{"formula": "Bi4 Fe1 S7", "sg": "C2/m", "xc": "ML-r2SCAN+rVV10", "mean lattice thermal conductivity with one isotope of each element at 300 K by the Boltzmann equation in r2SCAN [W/(m K)]": 1.13}
{"formula": "Ge6 O8 Si1", "sg": "P6₃mc", "case": "at 300 K", "xc": "ML-r2SCAN", "isotopically pure lattice thermal conductivity [W/(m K)]": 4.2}